Learned estimates of DFT results for possibly hypothetical materials (not first-principles results)

compound  space group  case  theory  remark  result
ScSi/AlGaN2(000-1)  -  -  ML-r2SCAN with HSE06 band edges  this method failed a lab check  electron Schottky barrier 1.74 eV
Tb-Fe-Al compound TbFe8Al4  #139  (001) facet  ML-r2SCAN  -  work function 3.82 eV
V(110) on WO3(−101) (monoclinic tungsten trioxide structure)  -  -  ML-r2SCAN+rVV10  this method failed a lab check  interface separation energy 2.92 J m⁻²
gallium silicide (Ga3Si)  #221  -  ML-r2SCAN+rVV10, quasi-harmonic to first order  -  mean linear thermal expansion coefficient at room temperature from r2SCAN 25.8 ppm/°C
BeB4O8H2  #62  -  ML-HSE06  -  predicted energy band gap 8.28 eV
La3Ti2O4N3  Immm  -  ML-r2SCAN  -  hole mass 0.86 m_0
Ga-Co compound Ga8Co  #148  -  ML-r2SCAN  -  predicted energy band gap 0.00 eV
a-Nb0.47Mg0.37Ti0.16O1.865  -  -  ML-r2SCAN+rVV10  a learned potential made the glass  formation energy -2.98 eV atom⁻¹
gallium sulfide (GaS)  #187  Br-on-S substitution (BrS)  ML-HSE06  further charges may be stable  (0/−) level relative to the valence band maximum 1.89 eV
rhodium titanium selenide (RhTiSe2)  #164  -  ML-r2SCAN, quasi-harmonic to first order  -  mean linear thermal expansion coefficient at room temperature from r2SCAN 14.9 ppm/°C
UPu2Gd3LaO12  #166  calculated at 300 K  ML-r2SCAN  -  lattice thermal conductivity without isotope scattering 4.6 W m-1 K-1
Tm2S3  P63/mcm  -  ML-r2SCANh  -  clamped-ion dielectric permittivity ε(∞) 5.40
amorphous SiO2/HfO2 interface modified by an oxide layer of 75 at.% Ga and 25 at.% Ac on a cation basis  -  -  ML-r2SCAN  a learned potential made the glass; this method failed a lab check; the HfO2 is largely crystalline  change in threshold voltage -0.159 V
CrH16C24SN4O8  #11  -  ML-r2SCAN+rVV10  -  hole mass 10.9 m_0
4H-SiC covered by Al0.9Tm0.1O1.5  -  -  ML-r2SCAN with hybrid band edges  a learned potential made the glass; this method failed a lab check; 4f levels left out  electron tunneling barrier 0.94 eV
lithium calcium aluminum fluoride (LiCaAlF6)  #163  -  ML-HSE06  -  predicted energy band gap 10.12 eV
Ga3Al6CaSr2Se3  #107  -  ML-r2SCAN  -  incompressibility 56 GPa
Pnma Co2Si(100) on Cmcm Sr3Sn2O7(100), fit 2  -  -  ML-r2SCAN+rVV10 with HSE06 band edges  this method failed a lab check  electron Schottky barrier 0.50 eV
Ti2Pd/Ge(111)  -  -  ML-r2SCAN with HSE06 band edges  this method failed a lab check  electron Schottky barrier 0.47 eV
Re-Zn compound Re3Zn  #139  -  ML-r2SCAN  -  incompressibility 293 GPa
C22H34CoN2O20Cd  #2  -  ML-r2SCAN+U+rVV10  -  average electron effective mass 8.5 m_0
hexagonal PtSb(10-10) on top of perovskite GdGaO3(001)  -  -  ML-r2SCAN+rVV10 with HSE06 band edges  this method failed a lab check; 4f levels left out  electron Schottky barrier 2.68 eV
orthorhombic PtSi(100)/orthorhombic Rh2O3(100) stack, fit 2  -  -  ML-r2SCAN+rVV10  this method failed a lab check  work of separation per unit area 3.23 J m⁻²
(01-12)-oriented CaFeTiP3O12 surface  #161  -  ML-r2SCAN+rVV10  -  E_vac − E_VBM 7.57 eV